Values estimated by a neural network (not first-principles results)

TiScCrRu in P4mm by ML-DFT (r2SCAN) => spin polarisation of current -13 %
CoAg4Ni3 in C2/m by ML-DFT (r2SCAN) => spin polarisation of current 56 %
monoclinic Y3Ni4Zn2 in C2/m by ML-DFT (r2SCAN) => spin polarisation of current 10 %
Hf6Mn5Ge in Immm by ML-DFT (r2SCAN) => spin polarisation of current 31 %
cubic MgMnCu4 in F-43m by ML-DFT (r2SCAN) => spin polarisation of current 24 %
tetragonal Nb5MnRu4 in P4/mmm by ML-DFT (r2SCAN) => spin polarisation of current 1 %
monoclinic Mg3ZrScNi5 in Pm by ML-DFT (r2SCAN) => spin polarisation of current 11 %
PtNi6Ge in I4/mmm by ML-DFT (r2SCAN) => spin polarisation of current 47 %
monoclinic Y8IrNi2 in C2/m by ML-DFT (r2SCAN) => spin polarisation of current 6 %
V2TiIr3 in Cmmm by ML-DFT (r2SCAN) => spin polarisation of current -2 %
tetragonal Y5Ir2N in I4/mcm by ML-DFT (r2SCAN) => spin polarisation of current -2 %
tetragonal YTa4Co5 in P4/mmm by ML-DFT (r2SCAN) => spin polarisation of current 40 %
tetragonal Co5Cu2 in I4/mmm by ML-DFT (r2SCAN) => spin polarisation of current 65 %
monoclinic La3Cu3Zn in C2/m by ML-DFT (r2SCAN) => spin polarisation of current 1 %
tetragonal S2Co4Ge3P in P4mm by ML-DFT (r2SCAN) => spin polarisation of current 23 %
monoclinic Fe3GaPd2 in Pc by ML-DFT (r2SCAN) => spin polarisation of current 71 %